Values estimated by a neural network for materials that may not exist (not first-principles results)

We ran ML-r²SCAN on MgZnCd2S4 (space group P-4m2, No. 115) (temperature: 300) and found that its mean lattice thermal conductivity with one isotope of each element at 300 K by the Boltzmann equation in r2SCAN is 9.8 W/(m K).
We ran ML-r²SCAN+rVV10 on CaAl2SnSb4 (space group Pmn21, No. 31) and found that its mean lattice thermal conductivity with one isotope of each element at 300 K by the Boltzmann equation in r2SCAN is 2.30 W/(m K).